According to ML-r2SCAN+rVV10 with HSE06 band edges, the Bi<sub>Se</sub> defect in hexagonal ordered W<sub>0.875</sub>Mo<sub>0.125</sub>Se<sub>2</sub> (P-6m2) (in the growth that favours it most) (remark: further charges may be stable) has a formation energy for E<sub>F</sub> in the middle of the band gap of 1.0 eV.
According to ML-r2SCAN+rVV10, a NbSi<sub>2</sub>(10-10)/BaO<sub>2</sub>(001) junction (remark: this method failed a lab check) has a work per unit area to separate the interface into two free surfaces of 3.6 J/m².